Rough figures, taken from calculations and perturbed at random

approximate HSE run on HfO2 in Pca21, C on O's site next to Ta on Hf's site finished: binding energy (positive if they attract) (C_O(+2) + Ta_Hf(+1) → C_O–Ta_Hf(+3)) = 0.2 eV
approximate HSE run on InGaZnO₄ (indium gallium zinc oxide) in P2/m, Al substitutional on Ga paired with a Li substitutional on Zn, long-range-ordered alloy finished: binding energy (positive if they attract) (between neutral defects) = 0.2 eV
approximate HSE run on GaN (gallium(III) nitride), Ca substitutional on Ga paired with a Ga vacancy (remark: the host may rearrange around Ca_Ga–v_Ga(0); Ca_Ga–v_Ga can rearrange into a lower defect) finished: binding energy (positive if they attract) (Fermi level at mid-gap) = 0.9 eV
approximate HSE run on m-zirconium oxide, Ca substitutional on Zr paired with a Ge substitutional on Zr finished: binding energy (positive if they attract) (Ca_Zr(-2) + Ge_Zr(-2) → Ca_Zr–Ge_Zr(-4)) = -0.37 eV
approximate HSE run on 4H-carborundum, Mg substitutional on Si paired with O in an interstitial position finished: binding energy (positive if they attract) (between neutral defects) = 1.59 eV
approximate HSE run on Si (elemental silicon), Se at a substitutional site paired with Ni in an interstitial position finished: binding energy (positive if they attract) (Se_Si(0) + Ni_i(0) → Se_Si–Ni_i(0)) = 0.38 eV
approximate HSE run on quartz (silicon dioxide) in P3₂21, Ge substitutional on Si paired with K in an interstitial position (remark: the host may rearrange around Ge_Si–K_i(-1); the host may rearrange around K_i(-1)) finished: binding energy (positive if they attract) (Ge_Si(0) + K_i(-1) → Ge_Si–K_i(-1)) = 3.32 eV
approximate HSE run on corundum (aluminium oxide), C substitutional on O paired with a Ca substitutional on Al (remark: C_O–Ca_Al(-3) has rearranged away from the named sites) finished: binding energy (positive if they attract) (C_O(-2) + Ca_Al(-1) → C_O–Ca_Al(-3)) = -0.71 eV